Surrogate-model predictions

According to ML-predicted DFT-HSE06, the (Y_Hf–Cu_i) defect complex in ordered Hf0.5Zr0.5O2 [Pc, monoclinic] (compositionally ordered alloy) (remark: shallow levels aren't counted) has a charge-state transition level (+2/+1) referenced to the VBM of 0.67 eV.
According to ML-estimated DFT-HSE06, the (Mg_Al–P_O) defect complex in θ-alumina [C2/m, monoclinic] (remark: shallow levels aren't counted) has a charge-state transition level (+2/0) referenced to the VBM of 2.11 eV.